These calculated values have been blurred a little, so none is exact

Crystal  Space group  System  Method  Remark  Result
hexagonal germanium(IV) oxide  -  P-H pair (P_Ge–H_i)  approximate DFT-HSE06  the host may rearrange around P_Ge–H_i(0)  binding energy (positive if they attract) (between neutral defects) 2.36 eV
cubic diindium trioxide  -  N-H pair (N_O–H_i)  approximate DFT-HSE06  -  binding energy (positive if they attract) (N_O(+2) + H_i(+1) → N_O–H_i(+3)) -0.35 eV
wurtzite gallium mononitride  P6_3mc  B-Li pair (B_Ga–Li_Ga)  approximate DFT-HSE06  -  binding energy (positive if they attract) (B_Ga(0) + Li_Ga(-1) → B_Ga–Li_Ga(-1)) 0.04 eV
h-boron nitride  -  Be-C pair (Be_B–C_B)  approximate DFT-HSE06  -  binding energy (positive if they attract) (Fermi level at the valence band's top) 0.67 eV
baddeleyite-type hafnium(IV) oxide  -  Lu-vacancy pair (Lu_Hf–V_O)  approximate DFT-HSE06  -  binding energy (positive if they attract) (Lu_Hf(-1) + v_O(-1) → Lu_Hf–v_O(-2)) -0.15 eV
alpha-aluminum(III) oxide  -  N-vacancy pair (N_O–V_O)  approximate DFT-HSE06  -  transition level above valence band (+2/+1) 1.68 eV
beta-gallium sesquioxide  C2/m  Li-Li pair (Li_Ga–Li_Ga)  approximate DFT-HSE06  -  binding energy (positive if they attract) (Li_Ga(0) + Li_Ga(0) → Li_Ga–Li_Ga(0)) 2.4 eV
4H-SiC  P63mc  vacancy of C next to a vacancy of Si  approximate DFT-HSE06  v_Si can rearrange into a lower defect  binding energy (positive if they attract) (v_C(0) + v_Si(-1) → v_C–v_Si(-1)) 3.44 eV
wurtzite AlN  P63mc  S on N's site next to a vacancy of N  approximate DFT-HSE06  -  binding energy (positive if they attract) (S_N(+1) + v_N(-1) → S_N–v_N(0)) 1.35 eV
monoclinic zirconium(IV) oxide  P2_1/c  La-Y pair (La_Zr–Y_Zr)  approximate DFT-HSE06  -  binding energy (positive if they attract) (La_Zr(-1) + Y_Zr(-1) → La_Zr–Y_Zr(-2)) -0.06 eV
ZnTe  F-43m  Cl on Te's site next to N on Te's site  approximate DFT-HSE06  -  binding energy (positive if they attract) (Cl_Te(+1) + N_Te(-1) → Cl_Te–N_Te(0)) 0.65 eV
HfZrO4  Pc  Sc on Hf's site next to Si on Hf's site, an ordered alloy  approximate DFT-HSE06  -  transition level above valence band (0/-1) 0.72 eV
rutile SnO2  P42/mnm  N on O's site next to Zn on Sn's site  approximate DFT-HSE06  N_O–Zn_Sn(+5) may not be converged  transition level below conduction band (+5/+3) 2.54 eV
sphalerite-type cadmium(II) telluride  -  Ga-In pair (Ga_Cd–In_Cd)  approximate DFT-HSE06  -  binding energy (positive if they attract) (Ga_Cd(+1) + In_Cd(+1) → Ga_Cd–In_Cd(+2)) 0.13 eV
c-elemental silicon  -  In-Ni pair (In_Si–Ni_i)  approximate DFT-HSE06  -  binding energy (positive if they attract) (In_Si(0) + Ni_i(0) → In_Si–Ni_i(0)) 0.45 eV
fcc nickel  -  diffusion of the In_Ni-V_Ni complex  approximate DFT-r2SCAN  -  migration barrier (in all three dimensions) 1.52 eV
alpha-quartz silicon(IV) oxide  P3_221  Al-Sn pair (Al_Si–Sn_Si)  approximate DFT-HSE06  -  binding energy (positive if they attract) (Al_Si(-1) + Sn_Si(0) → Al_Si–Sn_Si(-1)) -0.48 eV
bulk 2H-tungsten(IV) selenide  -  diffusion of the S_Se-V_Se complex, neutral  approximate DFT-r2SCAN  -  migration barrier (within the (0 0 1) plane) 3.56 eV
CuAu-I ordered InGaAs2  P-4m2  Si-Sn pair (Si_Ga–Sn_In), atomically ordered alloy  approximate DFT-HSE06  -  binding energy (positive if they attract) (Si_Ga(+1) + Sn_In(+1) → Si_Ga–Sn_In(+2)) 0 eV
zircon-type ZrSiO4  -  oxygen–silicon divacancy (V_O–V_Si)  approximate DFT-HSE06  v_O–v_Si can rearrange into a lower defect; v_Si can rearrange into a lower defect  binding energy (positive if they attract) (v_O(+2) + v_Si(-4) → v_O–v_Si(-2)) 5.43 eV
cubic carbon  Fd-3m  As-O pair (As_C–O_C)  approximate DFT-HSE06  As_C–O_C(0) has rearranged away from the named sites; As_C–O_C(-1) is lower with its parts further apart  transition level below conduction band (0/-1) 1.77 eV
rhombohedral lanthanum aluminium oxide  R-3c  Ca-Hf pair (Ca_La–Hf_Al)  approximate DFT-HSE06  -  binding energy (positive if they attract) (Fermi level at the conduction band's bottom) -0.25 eV
zinc-blende aluminium arsenide  -  Ta interstitial migration, neutral, unpaired electrons: 1  approximate DFT-r2SCAN  The search reached its limit of time before it had tried every likely hop, so a lower path is likelier than usual; If the spin changes on the way, to 3 unpaired electrons, the barrier in r2SCAN could be as low as 2.01 eV  migration barrier (in all three dimensions) 2.08 eV
fcc aluminium  -  O interstitial migration  approximate DFT-r2SCAN  -  migration barrier (in all three dimensions) 1.37 eV
monoclinic indium gallium zinc oxide  P2/m  F-Li pair (F_O–Li_Zn), atomically ordered alloy  approximate DFT-HSE06  -  transition level below conduction band (+1/0) 2.94 eV
zinc-blende gallium monoarsenide  -  diffusion of the S_As-V_As complex, -2 charge state  approximate DFT-r2SCAN  -  migration barrier (in all three dimensions) 3.33 eV
zinc-blende indium monophosphide  -  C-Cd pair (C_P–Cd_In)  approximate DFT-HSE06  C_P–Cd_In can rearrange into a lower defect  binding energy (positive if they attract) (between neutral defects) 0.27 eV
MoS2  P63/mmc  Si migration by the interstitial mechanism, bulk 2H, charge 0  approximate DFT-r2SCAN  -  migration barrier (within the (0 0 1) plane) 0.94 eV
hexagonal lanthanum sesquioxide  P-3m1  Ge-Zr pair (Ge_La–Zr_La)  approximate DFT-HSE06  -  binding energy (positive if they attract) (Ge_La(-3) + Zr_La(+1) → Ge_La–Zr_La(-2)) 0.87 eV
tetragonal hafnium(IV) silicate  I4_1/amd  Y-H pair (Y_Hf–H_i)  approximate DFT-HSE06  -  binding energy (positive if they attract) (Y_Hf(0) + H_i(+1) → Y_Hf–H_i(+1)) 0.35 eV